Surrogate-model predictions for materials that may not exist (not simulated directly):

With ML-PBEsol, we obtain for a neutral N vacancy defect (Vac<sub>N</sub>) in Zn<sub>3</sub>W<sub>3</sub>N [Fd-3m] (N-rich regime) a formation enthalpy of 1.58 eV.
With ML-r²SCAN, we obtain for Ta<sub>2</sub>LaCs<sub>3</sub>O<sub>8</sub> [P-3m1] an electron effective mass of 0.56 m₀.
With ML-r²SCAN, we obtain for ZnSrPF(100) surface [P4/nmm] (from the bulk band edges) an E<sub>vac</sub> − E<sub>VBM</sub> of 3.82 eV.
With ML-r2SCANh, we obtain for V<sub>7</sub>Nb<sub>14</sub>Zr<sub>3</sub>N<sub>39</sub> [C2/m] a ΔH<sub>f</sub> of -1.08 eV atom⁻¹.
Calculations on C<sub>10</sub>H<sub>12</sub>N<sub>8</sub>S<sub>2</sub>Ga [C2/c] with ML-r2SCAN+rVV10 yield a m<sub>h</sub>* of 13.3 m₀.
With ML-r²SCAN, we obtain for Sn<sub>3</sub>Mn<sub>5</sub>Pu<sub>2</sub>Sr<sub>10</sub>O<sub>30</sub> [C2/c] a low-frequency dielectric constant of 25.1.
With ML-r²SCAN, we obtain for Be and C on each other's sites in Be3Al2C3 [P3m1] (charge: 0) a close anti-site pair energy of 2.46 eV.
With ML-HSE06+D3, we obtain for HgSi<sub>4</sub> [R-3m] a predicted band gap of 0.53 eV.
With ML-r2SCAN, from the Fermi surface, we obtain for Rh<sub>4</sub>ScB<sub>4</sub> [I4<sub>1</sub>/acd] a mean plasma energy ħω_p of 2.71 eV.
Calculations on PbGe<sub>4</sub>Si<sub>3</sub> [I-42m] with ML-r2SCAN+rVV10 yield a m<sub>h</sub>* of 0.232 m₀.
With ML-r²SCAN, we obtain for a-P<sub>0.37</sub>Sr<sub>0.36</sub>Si<sub>0.27</sub>O<sub>0.66</sub>N<sub>0.78</sub> (remark: a learned potential made the glass) a low-frequency dielectric constant of 10.0.
With ML-HSE06 on a learned potential's paths, we obtain for Be interstitial migration in Be<sub>7</sub>HgTe<sub>8</sub> [F-43m] (ion charge: 2, path: the easiest) a barrier height for migration of 0.55 eV.
With ML-r2SCAN+rVV10, we obtain for amorphous Zr80S16Ba4 oxide (remark: a learned potential made the glass) a mass density of 5.02 g cm⁻³.
With ML-r2SCAN+rVV10, we obtain for bilayer Bi2TeS2 (remark: this method failed a lab check) a separation work of 0.278 J/m2.
With ML-r2SCAN+rVV10, we obtain for C<sub>12</sub>H<sub>8</sub>Ag<sub>2</sub>CoN<sub>8</sub> [C2/c] a modulus of elasticity in shear of 8.3 GPa.
Calculations on GaPtY(101) surface [Pnma] with ML-r²SCAN yield an E<sub>vac</sub> − E<sub>F</sub> of 3.20 eV.